Crystal & Symmetry & Theory & Cohesive energy [eV atom⁻¹] \\
\hline
tetragonal AgCuHgS4Sn & No. 82 & ML-r2SCAN & 3.12 \\
tetragonal Br7K3Sr2 & No. 139 & ML-r2SCAN+rVV10 & 3.55 \\
trigonal Al2Ge2Sm & No. 164 & ML-r2SCAN & 4.30 \\
rhombohedral HO5ScSr4 & No. 166 & ML-r2SCAN & 5.39 \\